formula	symmetry	case	theory	remark	result
Ag(111) in contact with Y₂Si₂O₇(111)	-	-	ML-r2SCAN+rVV10 with HSE06 band edges	-	electron barrier 2.66 eV
Gd₂Ag₄Sn₂Te₂O₁₅	C2/c, no. 15	at a temperature of 300 K	ML-r2SCAN	-	isotopically pure lattice thermal conductivity 1.98 W/(m K)
Ru on β-Ga2O3(100)	-	-	ML-r2SCAN	-	interface energy 3.07 J/m²
Zr₉₁Ta₉ amorphous alloy (at.%)	-	-	ML-r2SCAN	a learned potential made the glass	formation energy 0.16 eV/atom
junction between PbHfO₃ and KTaO₃, coherently strained to (001)-oriented GdScO₃	-	-	an ML model of a dielectric-dependent hybrid+SOC	this method failed a lab check	electron barrier from the first layer into the second -0.39 eV
ordered In₁.₅Ga₀.₅Se₃	R3̄, no. 148	point defect V_{Se}	ML-r2SCAN with HSE06 band edges	further charges may be stable	transition level above valence band (+1/0) 0.97 eV
Ra₃SnSb₂O₉	P3̄m1, no. 164	-	ML-r2SCAN	-	plasma frequency 2.66 eV
Ca₂B	I4/mcm, no. 140	(101)-oriented surface	ML-r2SCAN	-	work function 2.64 eV